Machine-learning estimates, not calculations

When the Cu interstitial paired with the F interstitial in corundum (aluminum oxide) is calculated with ML-estimated HSE06 hybrid DFT, the E_b (Cu_{i}^{••} + F_{i}′ → (Cu_{i}-F_{i})^{•}, positive if bound) is 1.3 eV.